About these data: all values are estimated by a machine-learned model of the named method and are neither calculated nor measured. Some random noise has been added.

Within the ML-r2SCAN approximation, the segregation energy per atom (most stable interface position minus a position inside the semiconductor) for V3Ge on Ge(110) with the Mg_Ge substitutional defect at the interface (remark: an idealized interface) takes the value about -2.1 eV.
Our ML-r2SCAN estimate of the work of separation (relaxed separated slabs minus the joined interface, per unit area, with the impurity on its preferred side) for the Ir(111)/baddeleyite-type ZrO2(001) junction incorporating Si at 9.9 atoms per nm² (remark: not checked against measurements) is 1.6 J/m².
If you need the segregation energy per atom (most stable interface position minus a position inside the semiconductor) for the YGe/Si(001) heterointerface hosting the Ta_i defect (remark: an idealized interface), ML-r2SCAN gives about -1.97 eV.
Density functional theory with ML-HSE06 puts the pair dissociation energy (energy needed to split the neutral pair into isolated neutral defects) for one N atom in place of a host O atom in the first coordination shell of one P atom in place of a host O atom in monoclinic HfO2 at about 1.2 eV.
Question: For the 1NN complex of a vacant Mo site with Ag at a site normally held by Mo in MoS2 (P63/mmc), what is the binding energy (drop in energy from two distant neutral defects to one neutral pair) in ML-HSE06? Answer: 0.63 eV.
According to ML-r2SCAN, the segregation energy (dopant energy at the best interface site minus that inside the semiconductor) for an interface between Sb and Ge(110) containing an interstitial Ta atom (remark: an idealized interface) equals -2.0 eV.
Next is the first-neighbour pair formed by a single Sb atom replacing O and interstitial Nb in ZrO2 (P21/c) (remark: all defects neutral), where ML-HSE06 puts the binding energy at 3.0 eV.
